Estimated by a model fitted to DFT

crystal, system, functional, result
AlN, As–In complex (As_N–In_Al), ML-estimated hybrid DFT (HSE06), "binding energy Eb ((As_N-In_Al)⁰ from As_N⁰ + In_Al⁰, positive = bound) -0.07 eV"
bixbyite In2O3, W–Cr complex (W_In–Cr_i), ML-hybrid DFT (HSE06), "binding energy Eb (Fermi level at the host's own trapped hole's level, positive = bound) -2.63 eV"